Estimated by a model fitted to DFT

Compound; Space group; System; Functional; Result
zinc-blende ZnSe; -; Fe on Zn's site next to Ga on Zn's site; estimated HSE06; pair binding energy at total charge +1 0.13 eV
2H-AlN; -; nearest-neighbor pair of an iron interstitial and a vacant nitrogen site; ML-estimated HSE06; binding energy (positive if they attract) (v_N(+2) + Fe_i(+2) → v_N–Fe_i(+4)) -1.21 eV
HfSiO4; I41/amd; nearest-neighbour pair of La occupying one Si site and a vacant Hf site; ML-HSE06; fixed-charge binding energy for La_Si(-1) + v_Hf(-1) → La_Si–v_Hf(-2) 2.67 eV
β-Ga2O3; -; complex of the Fe_Ga substitutional defect and Fe on the Ga sublattice at nearest-neighbour separation; ML-estimated HSE06; binding energy for E_F pinned at the conduction band's bottom -0.33 eV
α-quartz SiO2; -; complex of a V_Si vacancy and interstitial Fe; estimated HSE06; neutral-state association energy 5.64 eV
molybdenite (MoS2); P63/mmc; W_Mo-F_i complex; ML-predicted HSE06; defect-pair binding energy for W_Mo(0) + F_i(-1) → W_Mo–F_i(-1) -0.1 eV
bixbyite In2O3; Ia-3; Cl_O substitutional defect and the W-on-In substitution side by side; surrogate HSE06; binding energy (positive if they attract) (Cl_O(+1) + W_In(+3) → Cl_O–W_In(+4)) -1.33 eV
wurtzite GaN; -; complex of a Cd atom occupying a Ga site and Zn substituting for Ga; ML-estimated HSE06; binding energy (positive if they attract) (between neutral defects) 0.36 eV
zinc-blende InP; F-43m; K_In-H_i complex; ML-predicted HSE06; binding energy (positive if they attract) (K_In(0) + H_i(+1) → K_In–H_i(+1)) 0.93 eV
silicon; -; 1NN complex of interstitial Si with Pd on the Si sublattice; ML-predicted HSE06; binding energy with the Fermi level at the conduction band's bottom 2.32 eV
orthorhombic Si2N2O; -; 1NN complex of the P_Si substitutional defect with one Fe atom in an interstitial position; surrogate HSE06; binding energy (positive if they attract) (between neutral defects) 1.57 eV
monoclinic HfO2; P21/c; nearest-neighbour configuration of the Li interstitial and substitutional Te on the O site; ML-estimated HSE06; pair binding energy at total charge +1 0.3 eV
α-Al2O3; -; single Te atom replacing O directly beside P on the Al sublattice; surrogate HSE06; binding energy of the complex formed via P_Al(-1) + Te_O(0) → P_Al–Te_O(-1) 1.61 eV
CuAu-I ordered InGaAs2; -; Al in place of one In atom paired with Ca replacing an In atom, an ordered alloy; surrogate HSE06; binding energy (positive if they attract) (Al_In(0) + Ca_In(-1) → Al_In–Ca_In(-1)) 0 eV
crystalline InGaZnO4, with Ga and Zn ordered in rows; -; complex of one Te atom in place of a host O atom and Zr occupying one In site at nearest-neighbour separation; ML-HSE06; binding energy of the complex formed via Te_O(+4) + Zr_In(+1) → Te_O–Zr_In(+5) -0.93 eV
tetragonal SrTiO3; I4/mcm; complex of B on the Sr site and Sc on the Ti site; ML-predicted HSE06; binding energy for B_Sr(-1) + Sc_Ti(-1) → B_Sr–Sc_Ti(-2) 0.06 eV
3C-SiC; F-43m; Se_C substitutional defect paired with one As atom in place of a host Si atom at nearest-neighbour distance; estimated HSE06; binding energy at E_F = the conduction band's bottom -0.26 eV
diamond-cubic Ge; Fd-3m; 1NN complex of a single Co interstitial with the N interstitial; estimated HSE06; binding energy in the neutral charge state 1.3 eV
zinc-blende ZnTe; -; interstitial F next to interstitial F; ML-estimated HSE06; binding energy (attraction positive) for F_i(-1) + F_i(-1) → F_i–F_i(-2) -0.16 eV
rhombohedral LaAlO3; -; nearest-neighbor pair of substitutional Y on the Al sublattice and a Hf atom occupying an Al site; ML-predicted HSE06; binding energy (positive if they attract) (between neutral defects) 0.06 eV
alpha-quartz GeO2; P3121; nearest-neighbour configuration of the Cu interstitial and Fe occupying one Ge site; surrogate HSE06; binding energy (positive if they attract) (Fe_Ge(0) + Cu_i(+1) → Fe_Ge–Cu_i(+1)) 0.81 eV
2H-WSe2; P63/mmc; nearest-neighbour pair of Ni at a site normally held by W and the Cl-on-Se substitution; ML-predicted HSE06; binding energy of the complex formed via Cl_Se(+1) + Ni_W(0) → Cl_Se–Ni_W(+1) 0.39 eV
zinc-blende SiGe; -; Lu on Si's site next to Pt on Ge's site, an ordered alloy; estimated HSE06; fixed-charge binding energy (q = 0) 0.98 eV
rutile (titania); -; pair made of the vanadium interstitial and the carbon interstitial; surrogate HSE06; E_b (positive = bound) for (C_i-vanadium_i)′ from C_i′ + vanadium_i× 0.98 eV
zinc-blende GaAs; F-43m; Ge on Ga's site next to a vacancy of As; ML-predicted HSE06; binding energy of the neutral pair 1.48 eV
monoclinic ZrO2; P21/c; Hf_Zr-Re_Zr complex; ML-estimated HSE06; Fermi-level-dependent binding energy at the host's own trapped hole's level -1.95 eV
cubic Y2O3; -; interstitial K next to an O interstitial; estimated HSE06; neutral complex dissociation energy 3.49 eV
cubic BN; -; extra, interstitial Cu atom beside a Si atom occupying a B site; ML-predicted HSE06; reaction energy gain for Si_B(+1) + Cu_i(+1) → Si_B–Cu_i(+2) -0.55 eV
MgO; Fm-3m; Zr on Mg's site next to interstitial H; surrogate HSE06; Fermi-level-dependent binding energy at the conduction band's bottom 0.75 eV
wurtzite ZnO; -; substitutional Mg on the Zn site and a single N atom replacing O side by side; estimated HSE06; binding energy associated with Mg_Zn(0) + N_O(-1) → Mg_Zn–N_O(-1) -0.16 eV
β-Si3N4; P63/m; Zr_Si-Na_i pair; estimated HSE06; complex binding energy with E_F at the conduction band's bottom 0.31 eV
HfZrO4; Pc; Li replacing a Hf atom paired with a Sc atom occupying a Hf site, an ordered alloy; ML-estimated HSE06; binding energy (Fermi level at mid-gap) -0.38 eV